1. As16Se3 (#166): ML-r²SCAN+rVV10 stiffness matrix element C11 126 GPa
2. Y5Pd3 (#123): ML-r²SCAN stiffness matrix element C11 110 GPa
3. CsEuMo2O8 (#49): ML-r²SCAN stiffness matrix element C11 51 GPa
4. Ba3GdGa9Ni5 (#221): ML-r²SCAN stiffness matrix element C11 129 GPa
5. Cs4Al2S5 (#33): ML-r²SCAN+rVV10 stiffness matrix element C11 39 GPa
6. YCrP2 (P-3m1): ML-r²SCAN stiffness matrix element C11 190 GPa
7. PbSnO3 (Pm-3m): ML-r²SCAN stiffness matrix element C11 316 GPa
8. BaCu3Te4 (#65): ML-r²SCAN+rVV10 stiffness matrix element C11 92 GPa
9. Cu3Ga7 (#12): ML-r²SCAN stiffness matrix element C11 120 GPa
10. La2Au3Zn4Ga (#115): ML-r²SCAN stiffness matrix element C11 120 GPa
11. Li2NbMoO6 (#146): ML-r²SCAN stiffness matrix element C11 256 GPa
12. CaCoP2O7 (P-1): ML-r²SCAN+U and HSE06 stiffness matrix element C11 158 GPa
13. thallium(I) orthoborate (#11): ML-r²SCAN stiffness matrix element C11 34 GPa
14. Ca3Co2Zn9 (Immm): ML-r²SCAN stiffness matrix element C11 110 GPa
15. Ir2Au2Ca3 (#12): ML-r²SCAN stiffness matrix element C11 112 GPa
16. Si5B22MoC4 (#124): ML-r²SCAN stiffness matrix element C11 475 GPa
17. La4ZnAg2 (#148): ML-r²SCAN stiffness matrix element C11 60 GPa
18. CaPt2CoSn (Amm2): ML-r²SCAN stiffness matrix element C11 165 GPa
19. Ti2Al4Cu2Te14P (#44): ML-r²SCAN+rVV10 stiffness matrix element C11 63 GPa
20. Mg5PtIn (#123): ML-r²SCAN stiffness matrix element C11 104 GPa
21. NbAl2VFe2Ir2 (#25): ML-r²SCAN stiffness matrix element C11 337 GPa
22. Y2Fe6As (#164): ML-r²SCAN stiffness matrix element C11 159 GPa
23. MgZnAu4N (#164): ML-r²SCAN stiffness matrix element C11 187 GPa
24. VNi6Al3 (#11): ML-r²SCAN stiffness matrix element C11 305 GPa
25. ZrTi7Cu6Ni4 (#115): ML-r²SCAN stiffness matrix element C11 214 GPa
26. Ba2InBiTe5 (#62): ML-r²SCAN+rVV10 stiffness matrix element C11 49 GPa
27. Bi2ZnReO6 (#14): ML-r²SCAN stiffness matrix element C11 208 GPa
28. SnB2Pd2Se7 (#146): ML-r²SCAN stiffness matrix element C11 83 GPa
29. CaLa8Ir4 (#12): ML-r²SCAN stiffness matrix element C11 51 GPa
30. Sr2CaYAlP4 (#9): ML-r²SCAN+rVV10 stiffness matrix element C11 114 GPa
31. Sc8TiSnS6 (#139): ML-r²SCAN+rVV10 stiffness matrix element C11 186 GPa
32. La4TaTe3 (#47): ML-r²SCAN+rVV10 stiffness matrix element C11 93 GPa